Machine-learning estimates, not calculations

- polar orthorhombic HfO2, In at a site normally held by Hf and F at a site normally held by O on neighbouring sites: ML-HSE06 neutral binding energy 5.48 eV